Estimates for ideal, clean interfaces

Crystal, Functional, Remark, Work of separation [J/m²]
film of LaZn5(11-21) on TeO2(101), estimated r²SCAN+rVV10, this method failed a lab check: work of separation, 2.2